Estimated by a model fitted to DFT

At the ML-predicted r²SCAN+rVV10 level, a BaMgF4(010)/LaYO3(100) junction shows an interface separation energy of 1 J m-2.

At the ML-predicted r²SCAN+rVV10 level, an AuSn(10-11)/TeO3(12-32) junction (remark: this method failed a lab check: work of separation) shows an interface separation energy of 2.41 J m-2.